Machine-learning estimates, not calculations

## m-zirconium oxide, P_O-H_i pair
estimated HSE06 results
remark: shallow levels aren't counted
transition level below conduction band (+2/0): 2.83 eV